Surrogate-model predictions

CuSe₂(010) (Pnnm)/K₃As(10-10) (P6₃/mmc) stack | ML-r2SCAN+rVV10 (remark: this method failed a lab check: work of separation) | work of separation 0.64 J/m²
VNi₃(001) (I4/mmm)/HgF₂(100) (Fm-3m) stack | ML-r2SCAN+rVV10 (remark: this method failed a lab check: work of separation) | work of separation 3.67 J/m²
Ir(111) (Fm-3m)/YMg(100) (Pm-3m) stack | ML-r2SCAN+rVV10 | work of separation 4.34 J/m²
PtGe(001) (Pnma)/RbF(100) (Fm-3m) stack | ML-r2SCAN+rVV10 (remark: this method failed a lab check: work of separation) | work of separation 0.36 J/m²
Fd-3m LaRh2(110) on F-43m GaP(110) | ML-r2SCAN+rVV10 (remark: this method failed a lab check: work of separation) | work of separation 2.48 J/m²
Cmcm ZrSi(001) on Fm-3m Ag(111) | ML-r2SCAN+rVV10 | work of separation 2.15 J/m²
ScNi₂(111) (Fd-3m)/AlAs(111)B (F-43m) stack | ML-r2SCAN+rVV10 (remark: this method failed a lab check: work of separation) | work of separation 2.67 J/m²
Fm-3m K2Te(110) on Pnma YScO3(001) | ML-r2SCAN+rVV10 | work of separation 0.88 J/m²
I4/mmm Y2BiO2(001) on P63/mmc Pt2B(10-10) | ML-r2SCAN+rVV10 | work of separation 3.36 J/m²
ZnAl₂Te₄(100) (I-4)/LiBr(100) (Fm-3m) stack | ML-r2SCAN+rVV10 | work of separation 0.15 J/m²
Fm-3m NbN(100) on Pm-3m YAg(111) | ML-r2SCAN+rVV10 | work of separation 1.88 J/m²
Fe(110) (Im-3m)/Hf₅Ge₃(10-10) (P6₃/mcm) stack | ML-r2SCAN+rVV10 | work of separation 4.25 J/m²
YIr₂(111) (Fd-3m)/TaNi₂(112) (I4/mmm) stack | ML-r2SCAN+rVV10 | work of separation 4.94 J/m²
Cu₂WS₄(001) (I-42m)/ZnO(10-10) (P6₃mc) stack | ML-r2SCAN+rVV10 | work of separation 0.42 J/m²
PdCoO₂(01-12) (R-3m)/LaMg₃(110) (Fm-3m) stack | ML-r2SCAN+rVV10 | work of separation 3.03 J/m²
InTe(110) (Fm-3m)/PtSn₂(110) (Fm-3m) stack | ML-r2SCAN+rVV10 | work of separation 1.05 J/m²
HfIr₃(111) (Pm-3m)/MgCl₂(0001) (P-3m1) stack | ML-r2SCAN+rVV10 (remark: this method failed a lab check: work of separation) | work of separation 0.39 J/m²
AlSb(110) (F-43m)/WSe₂(0001) (P6₃/mmc) stack | ML-r2SCAN+rVV10 | work of separation 0.21 J/m²
Ni₂In₃(10-10) (P-3m1)/CoSi₂(110) (Fm-3m) stack | ML-r2SCAN+rVV10 | work of separation 2.71 J/m²
P4/nmm BaHCl(101) on C2/m Y2Si2O7(110) | ML-r2SCAN+rVV10 | work of separation 0.71 J/m²
P-3m1 HfS2(0001) on R-3m Ba3P2O8(0001) | ML-r2SCAN+rVV10 | work of separation 0.25 J/m²
WC(11-20) (P-6m2)/CuInSe₂(103) (I-42d) stack | ML-r2SCAN+rVV10 (remark: this method failed a lab check: work of separation) | work of separation 2.39 J/m²
MoP(10-10) (P-6m2)/NbTe₄(111) (P4/mcc) stack | ML-r2SCAN+rVV10 | work of separation 0.91 J/m²
HfTe₂(0001) (P-3m1)/Y₂C(0001) (R-3m) stack | ML-r2SCAN+rVV10 | work of separation 1.68 J/m²
Ni₃Sn₄(100) (C2/m)/Na₃AgO₂(110) (Ibam) stack | ML-r2SCAN+rVV10 (remark: this method failed a lab check: work of separation) | work of separation 1.21 J/m²
Pt(111) (Fm-3m)/NaBr(100) (Fm-3m) stack | ML-r2SCAN+rVV10 (remark: this method failed a lab check: work of separation) | work of separation 0.65 J/m²
LiPd(0001) (P-6m2)/Au(110) (Fm-3m) stack | ML-r2SCAN+rVV10 | work of separation 2.95 J/m²
Au(111)/TiAl-terminated Ti₃AlN(001) (antiperovskite type) | ML-r2SCAN+rVV10 (remark: this method has passed no lab check, and failed one on pairs that react) | work of separation 2.97 J/m²
Fe(110) (Im-3m)/ZrCoBi(110) (F-43m) stack | ML-r2SCAN+rVV10 (remark: this method failed a lab check: work of separation) | work of separation 3.15 J/m²
I4/mmm In(001) on Fd-3m MgCu2(100) | ML-r2SCAN+rVV10 | work of separation 2.1 J/m²
TiAl(101)/O-terminated PtCoO₂(0001) (delafossite type) | ML-r2SCAN+rVV10 (remark: this method has passed no lab check, and failed one on pairs that react) | work of separation 4.74 J/m²
P63/mmc La(0001) on P-3m1 TiTe2(0001) | ML-r2SCAN+rVV10 | work of separation 2.08 J/m²